Estimated by a model fitted to DFT

| crystal | symmetry | case | functional | remark | result |
|---|---|---|---|---|---|
| hexagonal lanthanum oxide | P-3m1, trigonal | migration of the Ta interstitial, charge state +5 | surrogate r²SCAN | - | migration barrier 1.78 eV |
| alpha-quartz silica | - | P substituting for O neighboring K in an interstitial position | ML-HSE06 | - | association energy (EF at midgap, positive means attraction) 1.33 eV |
| orthorhombic disilicon dinitride oxide | Cmc2_1, orthorhombic | migration of the Cu interstitial, charge state -1 | ML-predicted r²SCAN | - | migration barrier 0.43 eV |
| 3C-SiC | F-43m | Ni on Si's site next to P on Si's site | surrogate HSE06 | shallow levels aren't counted | E(−/0) - E_VBM 1.48 eV |
| GaN | P63mc | I migration by the vacancy mechanism, wurtzite, on N's site, paired with a vacancy of N, charge +3 | estimated HSE06 | - | migration barrier 4.17 eV |
| wurtzite aluminum nitride | - | Fe substituting for Al neighboring Ge substituting for Al | estimated HSE06 | - | association energy ((Fe_Al–Ge_Al)^{×} formed from Fe_Al′ + Ge_Al^{•}, positive means attraction) 0.62 eV |
| cuprite cuprous oxide | Pn-3m, cubic | migration of the B interstitial, charge state -1 | ML-predicted r²SCAN | - | migration barrier 1.22 eV |
| zinc blende gallium antimonide | F-43m, cubic | diffusion of Ga-site Nb via Ga vacancies, charge state +1 | estimated r²SCAN | - | migration barrier 1.78 eV |